compound  symmetry  theory  result
tetragonal AgBiInGaS<sub>4</sub>  I-4, no. 82  ML-r²SCAN+rVV10  hydrostatic bulk modulus 46 GPa
monoclinic Sb<sub>4</sub>P<sub>4</sub>Se<sub>15</sub>S<sub>5</sub>  C2, no. 5  ML-r²SCAN shifted to the HSE06 gap  refractive index at 589 nm 3.16
trigonal Sr<sub>3</sub>Pd<sub>4</sub>Ca<sub>2</sub>Ge<sub>2</sub>  P-3m1, no. 164  ML-r²SCAN+rVV10  mean interband ε2 from 800 to 2500 nm 25.0
orthorhombic Mo<sub>2</sub>MnSbO<sub>8</sub>  Cmmm, no. 65  ML-r²SCAN+U  predicted least direct gap slope with log volume 1.63 eV